Crystal	Symmetry	Method	Result
CaZn8CdTe8O2	Pm	ML-HSE06 hybrid DFT	optical permittivity ε_opt 6.64
LiNbSe2	P6_3/mmc	ML-r²SCAN and r²SCAN+rVV10	optical permittivity ε_opt 12.7
HgZnTe2	I-42d	ML-HSE06 hybrid DFT	optical permittivity ε_opt 9.2
SrMgTe2	R-3m	ML-r2SCAN meta-GGA	optical permittivity ε_opt 6.34
Na5Fe3As2O10	P1	ML-HSE06, on the structure from r²SCAN+U	optical permittivity ε_opt 3.60
CuMg2V2O8	P2_1/c	ML-HSE06 hybrid DFT	optical permittivity ε_opt 3.78
K2Mg9P8	I-43m	ML-r2SCAN meta-GGA	high-frequency dielectric constant ε∞ (r2SCAN) 6.92
CaLaH3F2	P-4m2	ML-r2SCAN meta-GGA	optical permittivity ε_opt 3.78
Ba2AlNbO6 (barium aluminum niobate)	Fm-3m	ML-HSE06 hybrid DFT	optical permittivity ε_opt 4.33
Na3AgS2	Ibam	ML-r2SCAN meta-GGA	high-frequency dielectric constant ε∞ (r2SCAN) 3.84
Y2Ti4Ge3W6O31	P-1	ML-HSE06 hybrid DFT	optical permittivity ε_opt 5.16
SrZn3Pt4F24	P1	ML-HSE06 hybrid DFT	optical permittivity ε_opt 2.59